Machine-learning estimates for materials that may not exist (not simulated directly):

* Al(111) on top of BaWO$_4$(001): ML-r2SCAN+rVV10 with HSE06 band edges electron Schottky barrier 1.4 eV
* NaLuS2 (I4): ML-r2SCAN and r2SCAN+rVV10 electronic dielectric constant 5.0
* SiS$_4$ (Pn$\bar{3}$m), temperature: 300: ML-r2SCAN r2SCAN-BTE orientationally averaged lattice thermal conductivity at room temperature in the isotopically pure limit 2.0 W/(m·K)
* YB$_{12}$/Si(111): ML-r2SCAN interface energy per unit area 1.4 J m⁻²
* ThOSe(001) contacted by IrO$_2$(100): ML-r2SCAN+rVV10 with HSE06 band edges (remark: this method failed a lab check) electron Schottky barrier 0.5 eV
* Ru$_3$Pt$_5$ (P4/mmm), vacancy-mediated ruthenium self-diffusion, path: the easiest: ML-r2SCAN on a learned potential's paths barrier height for migration 2.0 eV
* TiPd$_2$Zn (Fm$\bar{3}$m), (331) facet: ML-r2SCAN surface energy 1.7 J m⁻²
* amorphous Zn67Sn21Ga12 oxide: ML-r2SCAN+rVV10 (remark: a learned potential made the glass) volumetric mass density 5.9 g/cm^3
* La$_3$MoO$_7$ (P2$_1$2$_1$2$_1$): ML-r2SCAN+U hole effective mass 9 m0
* CuW$_6$O$_{12}$ (P1): ML-r2SCAN formation enthalpy -1.9 eV per atom
* SrMoO4 (I41/amd), (001) surface, from the bulk band edges: ML-r2SCAN ionization potential (IP) 7.9 eV
* Sc3Zr3RuBi2 (P3): ML-r2SCAN formation enthalpy -0.5 eV per atom